Ba2SnO4(001) (I4/mmm)/GaAs(110) (F-43m) heterojunction
functional: ML-r2SCAN+rVV10 with HSE06 band edges
VBM of Ba2SnO4 relative to GaAs: -1.89 eV

PrN(100) (Fm-3m)/BN(110) (F-43m) heterojunction
functional: ML-r2SCAN+rVV10 with HSE06 band edges
remark: 4f levels left out
VBM of PrN relative to BN: 2.64 eV